# Values estimated by a neural network for real and hypothetical materials (not simulated directly)

Crystal	Symmetry	Method	Hole effective mass [m₀]
TaNb3(PO4)6	R3, no. 146	ML-r²SCAN	8